# Predictions of a model fitted to DFT for known or invented materials

| Formula | Space group | System | Method | Remark | Result |
|---|---|---|---|---|---|
| In0.125Al0.4375Ga0.4375As/In0.5625Al0.0625Ga0.375As0.625P0.375 heterojunction, (001) orientation, at the in-plane lattice constant of GaAs | - | - | ML-HSE06 with spin–orbit coupling | this method failed a lab check | hole barrier from the first layer into the second -0.1 eV |
| indium (In) | I4/mmm | dilute Nb dopant | ML-r²SCAN | - | heat of solution from its element 1.2 eV |
| scheelite-type silver perrhenate | - | - | ML-HSE06 | - | estimated band gap 3.5 eV |
| WAsPSe2 | P3m1 | - | ML-r2SCAN+rVV10 | - | shear modulus 29 GPa |